Machine-learning estimates, not calculations

NaCl(100) (Fm-3m) on NaHoS2(10-14) (R-3m) was studied in surrogate r²SCAN+rVV10, where its ideal work of separation (W_sep) equals 0.7 J m-2.
Pd3B(001) (Pnma) on Nb4AlC3(0001) (P63/mmc) was studied in surrogate r²SCAN+rVV10, where its ideal work of separation (W_sep) equals 4.1 J m-2.
Within surrogate r²SCAN+rVV10, Fd-3m ZnCr2O4(100) on Pnma NdScO3(101) is found to have an ideal work of separation (W_sep) of 2.8 J m-2.
ScPd3(110) (Pm-3m) on TaN(11-20) (P-6m2) was studied in surrogate r²SCAN+rVV10, where its ideal work of separation (W_sep) equals 3.6 J m-2.